ML-r²SCAN+rVV10 gives Sb5Sc5Y5Zn2 (C2, No. 5) a formation energy from the elements of -0.90 eV/atom.
ML-r²SCAN+rVV10 predicts that C18H15AtSn (P-1) has a formation energy from the elements of 0.05 eV/atom.
ML-r²SCAN+rVV10 predicts that BeInAlSiAs4 (I-4) has a formation energy from the elements of -0.35 eV/atom.
ML-r²SCAN predicts that Ba2PdIr3 (P3m1) has a formation energy from the elements of -0.29 eV/atom.